Ba2TaSbO6 [No. 146] was studied in ML-r²SCAN, where its electronic permittivity equals 4.7.